Every entry in this file is a machine-learned estimate of what the listed functional would return, not a calculated or measured result. Some random noise has been added.

Turning to a fluorine interstitial neighboring gallium at a substitutional site in diamond-cubic germanium, the ML-HSE06 E_bind for neutral defects (positive means attraction) amounts to 0.99 eV.
Modelling the defect in Ge made by adding an interstitial Cl atom to a vacant site bordered by four Se in substitutional positions with ML-HSE06, one finds that the sequential binding energy (energy with which the preformed neutral cluster holds one further neutral interstitial) is 1.8 eV.
Entry for As on Si's site next to In on Si's site in zinc-blende SiGe (F-43m, an ordered alloy): ML-HSE06 complex binding energy (neutral pair from neutral constituents, > 0 is attractive) = about 1.3 eV.
The ML-HSE06 prediction for the trap binding energy (last interstitial only, all species neutral, positive if trapped) of the Nb_i defect attached to a complex of one vacancy and four P on adjoining lattice sites in diamond-cubic Ge (Fd-3m) is 2.97 eV.
If ML-HSE06 is used for interstitial Ag next to interstitial O in diamond cubic Si (Fd-3m), the resulting Eb (positive means attraction) for neutral defects is 0.7 eV.
ML-HSE06 predicts the association energy (neutral defects, positive = bound) for the Al_{i}-Pt_{i} complex in Ge to be 1.1 eV.
The table lists the ML-HSE06 binding energy of the added interstitial for the defect in diamond cubic elemental silicon (Fd3̄m) made by adding a single Cr interstitial to a cluster of two In substituted next to a vacancy (remark: all defects neutral) as about 1.7 eV.
Next is the Na<sub>Ge</sub>-W<sub>Ge</sub> complex in zinc blende GeSi (F-43m, ordered arrangement of the alloy atoms), where ML-HSE06 puts the binding energy E<sub>b</sub> (> 0 is attractive) for neutral pair from neutral constituents at 1.2 eV.
ML-HSE06 predicts the binding energy of the complex for neutral pair from neutral constituents (energy released on pairing) for the sulfur-palladium pair (S_Si–Pd_i) in zinc-blende Si0.5Ge0.5 (ordered alloy structure) to be 1.15 eV.
If ML-HSE06 is used for a single Mn interstitial trapped by a complex of one vacancy and four Ga on adjoining lattice sites in diamond cubic Si (Fd-3m) (remark: all defects neutral), the resulting stepwise interstitial binding energy is 1.7 eV.
With the ML-HSE06 functional, the association energy (isolated defects minus complex) for neutral pair from neutral constituents for a nearest-neighbor Ta(Si)–Zn(i) pair in zinc-blende SiGe (ordered arrangement of the alloy atoms) works out to about 3.4 eV.
